Surrogate-model predictions

- Pm-3m MgAg(111) on Fm-3m Co2MnGa(110): ML-estimated r2SCAN+rVV10 work of separation 2.5 J m⁻²
- PtGe<sub>2</sub>(101) (Pnnm)/RbCaF<sub>3</sub>(110) (Pm-3m): ML-estimated r2SCAN+rVV10 (remark: this method failed a lab check: work of separation) work of separation 0.6 J m⁻²
- HoTe(100) (Fm-3m)/SrZrO<sub>3</sub>(100) (Pm-3m): ML-estimated r2SCAN+rVV10 (remark: this method failed a lab check: work of separation) work of separation 1.4 J m⁻²
- Pm-3m LaB6(111) on P-3m1 MgAl2C2(0001): ML-estimated r2SCAN+rVV10 (remark: this method failed a lab check: work of separation) work of separation 1.1 J m⁻²
- I4/mcm CuAl2(211) on P21/c MoO2(010): ML-estimated r2SCAN+rVV10 work of separation 1.8 J m⁻²
- Ti<sub>2</sub>AlN(0001) (P6<sub>3</sub>/mmc)/CaZnF<sub>4</sub>(001) (I4<sub>1</sub>/a): ML-estimated r2SCAN+rVV10 (remark: this method failed a lab check: work of separation) work of separation 2.4 J m⁻²
- Pm-3n Cr3Si(100) on R-3m Sb(0001): ML-estimated r2SCAN+rVV10 work of separation 2 J m⁻²
- Sr(001) on YTaO4(010) (M′-fergusonite structure): ML-estimated r2SCAN+rVV10 (remark: this method failed a lab check: a work of adhesion's change between two substrates) work of separation 0.9 J m⁻²